Predictions of a model fitted to DFT for materials that may not exist (not first-principles results):

When Mg13In5Si16Ag10Rh (P3) is calculated with ML-r2SCAN, quasi-harmonic to first order, the r2SCAN-calculated average linear thermal expansivity at T = 300 K is 15.9 ppm/°C.

When Mg2Si2As3P (C2) is calculated with ML-r2SCAN, quasi-harmonic to first order, the r2SCAN-calculated average linear thermal expansivity at T = 300 K is 4.7 ppm/°C.

When Nd (neodymium) (Fm-3m) is calculated with ML-r2SCAN, quasi-harmonic to first order, the r2SCAN-calculated average linear thermal expansivity at T = 300 K is 9.6 ppm/°C.

When Ca3 O6 Se1 (I-4c2) is calculated with ML-r²SCAN, the average linear thermal expansion coefficient at 300 K is 9.7 ppm/°C.

We ran ML-r2SCAN, quasi-harmonic to first order on La2PdCu3As4 (P-4m2) and found that its r2SCAN-calculated average linear thermal expansivity at T = 300 K is 15.9 ppm/°C.

When Al2 Ba1 Ge2 Sr1 (P-6m2) is calculated with ML-r²SCAN, the average linear thermal expansion coefficient at 300 K is 14.7 ppm/°C.

We ran ML-r2SCAN, quasi-harmonic to first order on SrMg3O4 (R-3m) and found that its r2SCAN-calculated average linear thermal expansivity at T = 300 K is 13.2 ppm/°C.

We ran ML-r2SCAN, quasi-harmonic to first order on La2 O4 Sr1 (Pnma) and found that its r2SCAN-calculated average linear thermal expansivity at T = 300 K is 13.3 ppm/°C.

When Au1 Cu3 Pd4 Ti24 (P-1) is calculated with ML-r2SCAN, quasi-harmonic to first order, the r2SCAN-calculated average linear thermal expansivity at T = 300 K is 8.8 ppm/°C.

When Al3 Ga7 S6 Sb6 Se12 (I-4) is calculated with ML-r²SCAN, the average linear thermal expansion coefficient at 300 K is 9.1 ppm/°C.

When Co7 Ge16 Ni1 (Fm-3m) is calculated with ML-r²SCAN, the average linear thermal expansion coefficient at 300 K is 12.0 ppm/°C.

When ZrHf3N4 (Cmmm) is calculated with ML-r2SCAN, quasi-harmonic to first order, the r2SCAN-calculated average linear thermal expansivity at T = 300 K is 6.7 ppm/°C.

We ran ML-r²SCAN on Ge1 O3 Zr1 (P-1) and found that its average linear thermal expansion coefficient at 300 K is 7.2 ppm/°C.

When B6 Lu1 Mn1 Zr1 (P6mm) is calculated with ML-r2SCAN, quasi-harmonic to first order, the r2SCAN-calculated average linear thermal expansivity at T = 300 K is 6.3 ppm/°C.

When Al1 C1 Hf2 (P6_3/mmc) is calculated with ML-r2SCAN, quasi-harmonic to first order, the r2SCAN-calculated average linear thermal expansivity at T = 300 K is 6.5 ppm/°C.

We ran ML-r2SCAN, quasi-harmonic to first order on Ca3Al2Fe2O9 (Cm) and found that its r2SCAN-calculated average linear thermal expansivity at T = 300 K is 8.8 ppm/°C.

We ran ML-r2SCAN, quasi-harmonic to first order on Al2 C3 Cr3 (Ia-3d) and found that its r2SCAN-calculated average linear thermal expansivity at T = 300 K is 6.8 ppm/°C.

We ran ML-r²SCAN on Ca1 Ge2 Ir2 (I4/mmm) and found that its average linear thermal expansion coefficient at 300 K is 9.4 ppm/°C.

We ran ML-r2SCAN, quasi-harmonic to first order on Mo4 O6 Y1 (Cmcm) and found that its r2SCAN-calculated average linear thermal expansivity at T = 300 K is 5.8 ppm/°C.

When Hf1 Mg2 O4 (Pbam) is calculated with ML-r2SCAN+rVV10, quasi-harmonic to first order, the r2SCAN-calculated average linear thermal expansivity at T = 300 K is 10.2 ppm/°C.

When Ge1 Mo9 Nb12 Rh4 Ta2 (C2/m) is calculated with ML-r2SCAN, quasi-harmonic to first order, the r2SCAN-calculated average linear thermal expansivity at T = 300 K is 6.3 ppm/°C.

When Ag1 La3 Ru1 (Cmcm) is calculated with ML-r2SCAN, quasi-harmonic to first order, the r2SCAN-calculated average linear thermal expansivity at T = 300 K is 11.6 ppm/°C.

We ran ML-r²SCAN on Ca1 O5 Ti2 (C2) and found that its average linear thermal expansion coefficient at 300 K is 8.6 ppm/°C.

When Ce1 In7 Nd1 Pt4 Si7 (I4/mmm) is calculated with ML-r²SCAN, the average linear thermal expansion coefficient at 300 K is 11.2 ppm/°C.